orthorhombic MoRh₂Pd in Pmmn by ML-r²SCAN → plasma energy ħω_p 3.88 eV
Mn2Pd9In in P4/mmm by ML-r²SCAN → B0 161 GPa
orthorhombic Si₃Sn₃Te₄Se₄ in Pca2₁ by ML-r²SCAN → B0 16.0 GPa
SrBeI4 in I41/a, (110) surface, from the bulk band edges by ML-HSE → VBM depth below vacuum 6.92 eV
cubic Co₂RuAl in Fm-3m by ML-r²SCAN → modulus of rigidity (G) 98 GPa
monoclinic Fe₅Se₈ in C2/m by ML-r²SCAN → modulus of rigidity (G) 19.8 GPa
orthorhombic HfCoIr in Imma by ML-LDA → estimated band gap 0.00 eV
tetragonal YHo₅Ni₄SbP₂ in I4/mmm, (001) slab by ML-r²SCAN → work function Φ 3.16 eV
MgIn2SnO6 in Pcca by ML-r²SCAN → modulus of rigidity (G) 69 GPa
crystalline Ru₃Rh/a-HfO₂ interface, with 2 interfacial O atoms per nm² by ML-r²SCAN (remark: a learned potential made the glass; this method failed a lab check) → effective work function 4.87 eV
GeSbTeSe glass (atomic ratio Ge:Sb:Te:Se = 23:13:21:43) by an ML model of a learned potential → density ρ 4.81 g cm⁻³
TaTi2Mo in Fm-3m by ML-r²SCAN → plasma energy ħω_p 6.58 eV